ML estimates for known or invented materials.

Pd₂CaSi₂ in I4/mmm, no. 139, neutral vacancy on the Ca sublattice, Ca-rich by ML-r2SCAN -> defect formation enthalpy ΔH_f 3.73 eV
Hf in P6₃/mmc, no. 194, dilute Zn impurity by ML-r2SCAN -> heat of solution ΔH_sol from the pure element 0.03 eV
CaB₄S₇ in Pmn2₁, no. 31 by ML-r²SCAN+rVV10 -> elastic shear modulus 48.5 GPa
In₆IrMg₁₂ in R-3, no. 148 by ML-r2SCAN -> bulk modulus B 49.0 GPa
NbUF₆ in I4/mmm, no. 139, U–Nb antisite pair, charge: 0 by ML-r²SCAN+U -> energy cost of swapping two nearby atoms 2.16 eV
amorphous SiO2/HfO2 with an oxide layer of 50% Te and 50% V by ML-r2SCAN (remark: a learned potential made the glass; this method failed a lab check; the HfO2 is largely crystalline) -> ΔVt -0.665 V
interface of β-Al₂O₃ with β-AlₓIn₁₋ₓGaO₃ (x = 0.5), coherently strained to (001)-oriented β-AlGaO₃ by an ML model of a dielectric-dependent hybrid + spin-orbit coupling (remark: this method failed a lab check) -> CBM of β-Al₀.₅In₀.₅GaO₃ relative to β-Al₂O₃ -2.01 eV
Mo₄Y₂O₁₅ in P2₁/c, no. 14, H interstitial by ML-DD-RSH-CAM (remark: further charges may be stable) -> trap level E_t − E_v (+/0) 4.67 eV
interface of β-(AlₓGa₁₋ₓ)₂O₃ (x = 0.25) with β-Al₁.₂₅In₀.₂₅Ga₀.₅O₃, coherently strained to (001)-oriented β-Al₂O₃ by an ML model of a dielectric-dependent hybrid + spin-orbit coupling (remark: this method failed a lab check) -> CBM of β-Al₁.₂₅In₀.₂₅Ga₀.₅O₃ relative to β-Al₀.₅Ga₁.₅O₃ 0.22 eV
Be₇HgTe₈ in P1, no. 1 by ML-r2SCAN -> hole effective mass m_h* 0.48 mₑ
Hf₆SiC₄ in Cmcm, no. 63, (130) face by ML-r2SCAN -> E_surf 1.97 J m⁻²
Fe₆TiYB₄ in Pmmm, no. 47 by ML-r2SCAN -> bare plasma frequency ω_pl 3.07 eV
AlAuPt₂ in P4/nmm, no. 129, neutral vacancy on the Pt sublattice, Pt-rich by ML-r2SCAN -> defect formation enthalpy ΔH_f 1.11 eV
Cr/α-Ga₂O₃(0001) interface by ML-r2SCAN -> γ_int 0.76 J m⁻²
glassy SiCaOxNy (Si:Ca = 64:36, O:N = 89:11) by ML-r²SCAN+rVV10 (remark: a learned potential made the glass) -> modulus of elasticity 80 GPa
SiO₂–crystalline Zr₃SrN₄ interface by ML-r2SCAN (remark: a learned potential made the glass; this method failed a lab check) -> eWF 3.00 eV